| compound | space group | case | functional | result |
|---|---|---|---|---|
| monoclinic YAlIn₂Te₄O₂ | P2₁, #4 | - | ML-r2SCAN+rVV10 and r2SCAN | largest shear d 12.0 pC/N |
| Tm(SO3)F | P21/c | at 300 K | ML-r²SCAN | isochoric heat capacity 2.46 MJ/(m³ K) |
| Zn3WO6 | R-3 | (01-12) surface | ML-r²SCAN | predicted gap at face 2.79 eV |
| orthorhombic Ca₃Pd₄Ge₂Si₂ | Immm, #71 | - | ML-r²SCAN | wavelength (dip in reflectance) 442 nm |